We used a machine-learned model to estimate what the named method would give for every value below; these are not calculations or measurements. Some random noise has been added.

The table lists the estimated r2SCAN+rVV10 work of separation for the TiAl(101)/rock salt-type CaO(001) interface with B at a dose of 1.0e15 cm^-2 (remark: this method failed a lab check: a work of adhesion's change between two substrates) as about 1.0 J/m2.
Density functional theory with estimated r2SCAN puts the relaxed work of separation (impurity left on the energetically preferred surface) for a layer of Pt(001) on a substrate of LiCl(001) (rock salt structure) with a sheet density of 1.4e15 Cl atoms per cm² sandwiched between them (remark: not checked against measurements) at 0.18 J/m².
With the estimated r2SCAN+rVV10 functional, the relaxed separation energy per unit area for an overlayer of Al3Sc(111) on Ta2C(01-11) (anti-CdI2 structure) with 10.3 atoms/nm² of Si at the buried interface (remark: this method has passed no lab check, and failed one on pairs that react) works out to about 2.1 J/m2.
Using estimated r2SCAN, we find that the work of adhesion (energy per area to part the interface into relaxed surfaces, leaving the impurity where the energy is lower) for Pt(001) on antifluorite-type Li2O(110) with an amount of Zr equivalent to 1 ML between them (remark: not checked against measurements) is about 0.2 J/m².
In estimated r2SCAN, the relaxed separation energy per unit area associated with Be(0001)/B-ended TaB2(0001) (aluminium diboride structure) with 6.9e14 atoms/cm² of H between film and substrate (remark: not checked against measurements) is 0.5 J/m2.
Property: work of separation (relaxed separated slabs minus the joined interface, per unit area, with the impurity on its preferred side); system: the Au(001)/bixbyite-type In2O3(110) boundary decorated with Si at a dose of 5.5e14 cm^-2 (remark: this method failed a lab check: a work of adhesion's change between two substrates); estimated r2SCAN+rVV10 value: about 1.81 J/m².
